Machine-learning estimates, not calculations

| Compound | Space group | Case | Functional | Remark | Result |
|---|---|---|---|---|---|
| ZnTe | - | migration of the Mo<sub>Zn</sub>–V<sub>Zn</sub> pair, charge state -2 | surrogate r²SCAN | - | migration barrier 1.51 eV |
| β-Si<sub>3</sub>N<sub>4</sub> | No. 176 | defect pair of a Mg dopant on a Si site and an interstitial K atom | ML-HSE | - | pair binding energy ((Mg<sub>Si</sub>-K<sub>i</sub>)<sup>×</sup> formed from Mg<sub>Si</sub>′ + K<sub>i</sub><sup>•</sup>, positive if bound) 1.09 eV |
| AlN | - | migration of the Mo<sub>Al</sub>–V<sub>Al</sub> pair, charge state -2 | ML-predicted r²SCAN | - | migration barrier 2.96 eV |
| TiO2 | I41/amd | Re migration by the interstitial mechanism, anatase, charge +3 | ML-HSE | - | migration barrier 1.88 eV |
| BN | F-43m | As on B's site next to Be on B's site | ML-predicted HSE | shallow levels aren't counted | (+/-) transition level above the valence band 4.33 eV |
| corundum (Al<sub>2</sub>O<sub>3</sub>) | - | defect pair of a Li dopant on an Al site and a S dopant on an O site | surrogate HSE | shallow levels aren't counted | (0/-) acceptor level above the valence band 2.65 eV |
| β-Ga2O3 | C2/m | Be on Ga's site next to Cd on Ga's site | surrogate HSE | shallow levels aren't counted | (-/2-) double acceptor level below the conduction band 2.44 eV |
| GaN | - | defect pair of a Mn dopant on a Ga site and a Zn dopant on a Ga site | ML-estimated HSE | shallow levels aren't counted | (-/2-) double acceptor level above the valence band 2.28 eV |
| zinc-blende ZnS | - | migration of the F<sub>S</sub>–V<sub>S</sub> pair, charge state +3 | surrogate r²SCAN | - | migration barrier 1.63 eV |
| monoclinic ZrO<sub>2</sub> | No. 14 | defect pair of a C dopant on a Zr site and a Sc dopant on a Zr site | ML-estimated HSE | - | pair binding energy ((C<sub>Zr</sub>-Sc<sub>Zr</sub>)<sup>×</sup> formed from C<sub>Zr</sub><sup>•</sup> + Sc<sub>Zr</sub>′, positive if bound) 0.52 eV |
| C | Fd-3m | Bi on C's site next to S on C's site | ML-predicted HSE | - | pair binding energy ((Bi<sub>C</sub>-S<sub>C</sub>)<sup>•••</sup> formed from Bi<sub>C</sub><sup>•</sup> + S<sub>C</sub><sup>••</sup>, positive if bound) -2.74 eV |
| cubic Y<sub>2</sub>O<sub>3</sub> | No. 206 | defect pair of a Zr dopant on an Y site and an interstitial C atom | ML-HSE | - | pair binding energy ((Zr<sub>Y</sub>-C<sub>i</sub>)<sup>•</sup> formed from Zr<sub>Y</sub><sup>•</sup> + C<sub>i</sub><sup>×</sup>, positive if bound) 0.5 eV |
| 4H-SiC | - | defect pair of a Cd dopant on a C site and a Sc dopant on a Si site | estimated HSE | - | pair binding energy ((Cd<sub>C</sub>-Sc<sub>Si</sub>)′′′ formed from Cd<sub>C</sub>′′ + Sc<sub>Si</sub>′, positive if bound) -1.02 eV |
| GaAs | - | defect pair of a Ca dopant on a Ga site and a Ta dopant on a Ga site | estimated HSE | - | pair binding energy (neutral defects, positive if bound) 1.32 eV |
| baddeleyite-type HfO<sub>2</sub> | - | defect pair of a Ni dopant on a Hf site and a Ti dopant on a Hf site | ML-estimated HSE | - | pair binding energy (Fermi level at the host's own trapped hole's level, positive if bound) -0.06 eV |
| rock-salt TaC | - | migration of the Al<sub>C</sub>–V<sub>C</sub> pair | ML-estimated r²SCAN | - | migration barrier 4.01 eV |
| InP | - | defect pair of an interstitial H atom and an interstitial Ni atom | surrogate HSE | - | pair binding energy ((H<sub>i</sub>-Ni<sub>i</sub>)<sup>•</sup> formed from H<sub>i</sub><sup>•</sup> + Ni<sub>i</sub><sup>×</sup>, positive if bound) 0.34 eV |
| α-quartz SiO<sub>2</sub> | - | defect pair of an I dopant on an O site and antisite Si on the O sublattice | ML-predicted HSE | - | pair binding energy ((I<sub>O</sub>-Si<sub>O</sub>)<sup>••</sup> formed from I<sub>O</sub><sup>•</sup> + Si<sub>O</sub><sup>•</sup>, positive if bound) 0.87 eV |
| ZnO | - | defect pair of a Cd dopant on a Zn site and a Mg dopant on a Zn site | ML-predicted HSE | - | pair binding energy (p-type limit, E<sub>F</sub> = E<sub>v</sub>, positive if bound) 0.03 eV |
| diamond cubic Si | Fd-3m | interstitial Co next to interstitial Cr | ML-predicted HSE | shallow levels aren't counted | (2+/+) double donor level above the valence band 0.43 eV |
| quartz-type GeO<sub>2</sub> | - | defect pair of an Ag dopant on a Ge site and a Zr dopant on a Ge site | ML-predicted HSE | - | pair binding energy ((Ag<sub>Ge</sub>-Zr<sub>Ge</sub>)′ formed from Ag<sub>Ge</sub>′ + Zr<sub>Ge</sub><sup>×</sup>, positive if bound) 0.67 eV |
| fluorite CeO<sub>2</sub> | - | defect pair of a Hf dopant on a Ce site and an interstitial Co atom | ML-estimated HSE | shallow levels aren't counted | (4+/3+) transition level above the valence band 0.53 eV |
| bixbyite In<sub>2</sub>O<sub>3</sub> | - | Cr<sub>i</sub> diffusion, charge state +1 | ML-r²SCAN | - | migration barrier 0.8 eV |
| InGaZnO<sub>4</sub> | No. 10 | defect pair of a Fe dopant on a Ga site and a Re dopant on an In site, chemically ordered alloy | ML-HSE | - | pair binding energy ((Fe<sub>Ga</sub>-Re<sub>In</sub>)<sup>×</sup> formed from Fe<sub>Ga</sub>′ + Re<sub>In</sub><sup>•</sup>, positive if bound) 0.51 eV |
| rhombohedral YOF | - | Sb<sub>i</sub> diffusion, charge state +1 | ML-r²SCAN | - | migration barrier 1.43 eV |
| zinc-blende AlAs | F-43m | Be on Al's site next to Na on Al's site | surrogate HSE | shallow levels aren't counted | (0/-) acceptor level above the valence band 0.17 eV |
| zinc-blende SiGe | F-43m | Sb on Si's site next to interstitial Li, an ordered alloy | ML-predicted HSE | - | pair binding energy ((Sb<sub>Si</sub>-Li<sub>i</sub>)<sup>••</sup> formed from Sb<sub>Si</sub><sup>•</sup> + Li<sub>i</sub><sup>•</sup>, positive if bound) -0.28 eV |
| Si2N2O | Cmc21 | W on Si's site next to a vacancy of O | estimated HSE | - | pair binding energy ((W<sub>Si</sub>-V<sub>O</sub>)<sup>×</sup> formed from W<sub>Si</sub><sup>×</sup> + V<sub>O</sub><sup>×</sup>, positive if bound) 1.51 eV |
| GaP | - | defect pair of a Mg dopant on a Ga site and a Sn dopant on a Ga site | ML-HSE | - | pair binding energy (neutral defects, positive if bound) 2.58 eV |
| tungstenite (WS<sub>2</sub>) | No. 194 | defect pair of a S-site vacancy and an interstitial Na atom | estimated HSE | shallow levels aren't counted | (0/-) acceptor level below the conduction band 0.02 eV |
| cuprite (Cu<sub>2</sub>O) | - | defect pair of a P dopant on a Cu site and an O-site vacancy | ML-predicted HSE | - | pair binding energy ((P<sub>Cu</sub>-V<sub>O</sub>)<sup>×</sup> formed from P<sub>Cu</sub><sup>×</sup> + V<sub>O</sub><sup>×</sup>, positive if bound) 0.15 eV |
| 2H-WSe<sub>2</sub> | - | defect pair of a Ti dopant on a W site and a Ti dopant on a W site | ML-estimated HSE | shallow levels aren't counted | (0/-) acceptor level above the valence band 0.1 eV |